Rough figures, taken from calculations and perturbed at random

approximate HSE gives In at the Hf position adjacent to Sr at the Hf position in monoclinic hafnium(IV) oxide in No. 14 (remark: the host may rearrange around In_Hf–Sr_Hf(0); the host may rearrange around In_Hf–Sr_Hf(-1)) a (0/-) defect level above the top of the valence band of 0.64 eV. approximate HSE gives F at the O position adjacent to P at the Si position in ZrSiO₄ (zirconium(IV) silicate) in No. 141 (remark: some electrons of F_O–P_Si(-4) may be the host's own) a (0/4-) defect level above the top of the valence band of 5.76 eV. approximate HSE gives Ti on Hf's site next to Y on Zr's site in HfZrO4 in Pc (an ordered alloy) a (2-/3-) defect level above the top of the valence band of 5.29 eV. approximate HSE gives Ca at the Al position adjacent to S at the N position in wurtzite aluminium nitride (remark: at or just beyond a band edge in HSE06) a (0/-) defect level above the top of the valence band of 5.8 eV.